# Output of a DFT surrogate for real and hypothetical materials (not calculations)

When Fe5Si3 on Ge(111) is calculated with ML-r2SCAN with HSE06 band edges (remark: this method failed a lab check), the electron barrier height is 0.59 eV. We ran ML-r2SCAN with HSE06 band edges on a Ta contact on 4H-SiC(0001) (remark: this method failed a lab check) and found that its electron barrier height is 0.80 eV. When a Ti3Rh5 contact on AlGaSb2(001) is calculated with ML-r2SCAN with HSE06 band edges (remark: this method failed a lab check), the electron barrier height is 0.55 eV. When a Nb5Te4 contact on Si(100) is calculated with ML-r2SCAN with HSE06 band edges (remark: this method failed a lab check), the electron barrier height is 0.44 eV. When a TiSb contact on diamond(111) is calculated with ML-r2SCAN with HSE06 band edges (remark: this method failed a lab check), the electron barrier height is 3.93 eV. When ScSn2 on Si(111) is calculated with ML-r2SCAN with HSE06 band edges (remark: this method failed a lab check), the electron barrier height is 0.22 eV. When a HfNi2Ga contact on GaN(10-10) is calculated with ML-r2SCAN with HSE06 band edges (remark: this method failed a lab check), the electron barrier height is 0.79 eV. We ran ML-r2SCAN with HSE06 band edges on a Rh2Sn contact on 6H-SiC(0001) (remark: this method failed a lab check) and found that its electron barrier height is 1.19 eV. We ran ML-r2SCAN with HSE06 band edges on a Mo2B contact on α-Ga2O3(11-20) (remark: this method failed a lab check) and found that its electron barrier height is 0.36 eV. When Ti2N on InAlP2(001) is calculated with ML-r2SCAN with HSE06 band edges (remark: this method failed a lab check), the electron barrier height is 1.07 eV. We ran ML-r2SCAN with HSE06 band edges on LaIr5 on Cd2SeTe(110) (remark: this method failed a lab check) and found that its electron barrier height is -0.32 eV. When a BeAu contact on Ge(111) is calculated with ML-r2SCAN with HSE06 band edges (remark: this method failed a lab check), the electron barrier height is 0.71 eV. We ran ML-r2SCAN with HSE06 band edges on an YIr2 contact on GaN(000-1) (remark: this method failed a lab check) and found that its electron barrier height is 0.29 eV. We ran ML-r2SCAN with HSE06 band edges on a CuAl contact on 4H-SiC(0001) (remark: this method failed a lab check) and found that its electron barrier height is 1.44 eV. We ran ML-r2SCAN with HSE06 band edges on an ErS contact on O-terminated diamond(100) (remark: this method failed a lab check; 4f levels left out) and found that its electron barrier height is 4.02 eV. When Ti3Ir on ZnO(0001) is calculated with ML-r2SCAN with HSE06 band edges (remark: this method failed a lab check), the electron barrier height is -0.60 eV. When a Mg2Cu contact on AlGaN2(000-1) is calculated with ML-r2SCAN with HSE06 band edges (remark: this method failed a lab check), the electron barrier height is 1.74 eV. When a Mo5Si3 contact on AlN(0001) is calculated with ML-r2SCAN with HSE06 band edges (remark: this method failed a lab check), the electron barrier height is 2.44 eV. When a TaS2 contact on AlGaN2(000-1) is calculated with ML-r2SCAN with HSE06 band edges (remark: this method failed a lab check), the electron barrier height is 2.21 eV. When CaGe on ZnO(10-10) is calculated with ML-r2SCAN with HSE06 band edges (remark: this method failed a lab check), the electron barrier height is -0.33 eV. We ran ML-r2SCAN with HSE06 band edges on a ScGa2 contact on Si(110) (remark: this method failed a lab check) and found that its electron barrier height is 0.35 eV. When a TiAl contact on diamond(111) is calculated with ML-r2SCAN with HSE06 band edges (remark: this method failed a lab check), the electron barrier height is 4.11 eV. We ran ML-r2SCAN with HSE06 band edges on a TaAl3 contact on AlGaN2(0001) (remark: this method failed a lab check) and found that its electron barrier height is 1.60 eV. We ran ML-r2SCAN with HSE06 band edges on a Ni2In contact on SiGe(100) (remark: this method failed a lab check) and found that its electron barrier height is 0.69 eV.